Neural-network predictions for real and hypothetical materials (not simulated directly).

| compound | symmetry | system | theory | remark | result |
|---|---|---|---|---|---|
| Pd3PtSc5Y7 | I-42d | - | ML-DFT-r2SCAN | - | plasma energy ħω_p 1.34 eV |
| As12Ba5O15 | C2 | - | ML-r2SCAN+rVV10 | - | electron band mass 2.53 m_0 |
| (100) OSe2Ti4 surface | Fd-3m | - | ML-DFT-r2SCAN | - | work function 3.53 eV |
| ClH3Sr2 | P-3m1 | Cl self-interstitial | ML-DD-RSH-CAM | further charges may be stable | (0/−) CTL above the VBM 1.63 eV |
| In0.6875Al0.25Ga0.0625As0.5P0.5/InAs1−xPx (x = 0.125) heterojunction on In0.125Ga0.875Sb(110) | - | - | ML-HSE06 + SOC | this method failed a lab check | conduction band offset (InAs0.875P0.125 relative to In0.6875Al0.25Ga0.0625As0.5P0.5) -0.27 eV |
| Cu9Mg2Sn | P4/mmm | - | ML-DFT-r2SCAN | - | bulk modulus 118 GPa |
| Ag3Cu2IrO8 | I4/mcm | - | ML-DFT-r2SCAN | - | bulk modulus 138 GPa |
| β-AlxIn1−xGaO3 (x = 0.75)/β-(AlxGa1−x)2O3 (x = 0.625) heterojunction on β-Ga2O3(−201) | - | - | an ML model of a dielectric-dependent hybrid + SOC | this method failed a lab check | valence band offset (β-Al0.75In0.25GaO3 relative to β-Al1.25Ga0.75O3) 0.34 eV |
| rhombohedral barium hexafluorosilicate (10-10)/trigonal silica(10-10) | - | - | ML-r2SCAN+rVV10 | this method failed a lab check | interfacial work of separation 1.44 J m⁻² |
| non-crystalline Hf0.34Zr0.35Ca0.31O1.69 | - | - | ML-r2SCAN+rVV10 | a learned potential made the glass | gravimetric density 6.11 g/cc |
| Ni2Al | P-62m | neutral Ni vacancy, Ni-rich | ML-DFT-r2SCAN | - | formation enthalpy 1.10 eV |
| CsHgLiS2 | Cmme | - | ML-r2SCAN and r2SCAN+rVV10 | - | static dielectric constant κ 8.7 |
| cubic cesium auride (100) on cubic aluminum arsenide (100) | - | - | ML-r2SCAN+rVV10 with HSE06 band edges | - | valence band offset (CsAu relative to AlAs) 0.13 eV |
| Ba10Mg2Y | Pmmn | - | ML-DFT-r2SCAN | - | estimated bandgap 0.00 eV |
| (100) Au3H2Pd7 surface | C2/m | - | ML-DFT-r2SCAN | - | E_surf 1.32 J m⁻² |
| (010) MoO9W2 surface | Cm | - | ML-r2SCAN+U | - | VBM depth below vacuum 7.82 eV |
| (111) Bi4Ca4S11Se2Tl2 surface | Amm2 | - | ML-r2SCAN+rVV10 | - | E_surf 0.56 J m⁻² |
| rhombohedral molybdenum diboride (10-11)/cubic Na3OCl(100) | - | - | ML-r2SCAN+rVV10 with HSE06 band edges | this method failed a lab check | electron barrier height 0.49 eV |
| amorphous Hf64La27Ba9 oxide | - | - | ML-r2SCAN+rVV10 | a learned potential made the glass | gravimetric density 7.99 g/cc |
| Rh(B) alloy at 900 K | - | - | ML-DFT-r2SCAN | - | grain-boundary segregation free energy ΔG_seg -1.12 eV |
| (21-30) Al4N4Ti7 surface | P63/m | - | ML-DFT-r2SCAN | - | E_surf 1.93 J m⁻² |
| non-crystalline Te0.46Se0.43Ge0.11 | - | - | ML-r2SCAN+rVV10 | a learned potential made the glass | gravimetric density 5.01 g/cc |
| Cu2GeO4 | P212121 | - | ML-DFT-HSE06 | - | estimated bandgap 3.49 eV |
| As3H2Li2O12P | Cmcm | - | ML-DFT-r2SCAN | - | effective mass of a hole (m*h) 5.0 m_0 |